Task: estimate the ML-r2SCAN+rVV10 result for bilayer MgTl2Se4 (remark: this method failed a lab check).
Answer: work of adhesion 0.275 J/m2

Q: What does ML-r2SCAN+rVV10 give for the Zr5As2Se4 bilayer (remark: this method failed a lab check)?
A: The work of adhesion is 0.382 J/m2.